Machine-learning estimates, not calculations

Formula; Method; Remark; Interface separation energy [J m-2]
B-terminated VB2(0001) (aluminium diboride type) with a V(110) overlayer; ML-predicted r²SCAN+rVV10; this method has passed no lab check, and failed one on pairs that react; 6.68